ML-r2SCAN+rVV10 predicts that the Ta (110)/single-layer GeS contact has a Wad (unrelaxed) of 5.05 J/m².
ML-r2SCAN+rVV10 predicts that the ZrTe2/single-layer MoTe2 contact has a Wad (unrelaxed) of 0.27 J/m².
ML-r2SCAN+rVV10 predicts that the Ti (10-11)/single-layer MoSe2 contact has a Wad (unrelaxed) of 2.52 J/m².
ML-r2SCAN+rVV10 predicts that the In (001)/single-layer Bi2Te3 contact has a Wad (unrelaxed) of 0.42 J/m².